Surrogate-model predictions

With estimated r²SCAN+rVV10, we obtain for InGaN2(100) [wurtzite (11-20)] covered by AlTi4N3(0001) (remark: this method failed a lab check: work of separation) an interface separation energy of 3.86 J/m². With estimated r²SCAN+rVV10, we obtain for Zr3GeO8(001) covered by NiGe(001) (remark: this method failed a lab check: work of separation) an interface separation energy of 0.9 J/m².